| compound | symmetry | theory | plasma energy ħω_p [eV] |
|---|---|---|---|
| cubic As3Ca2Pt7Sc | #217 | ML-r2SCAN meta-GGA | 2.24 |